* monoclinic LiCu3MgSi2S7 in Cc, #9: ML-r2SCAN+rVV10 hole mass 1.7 m_e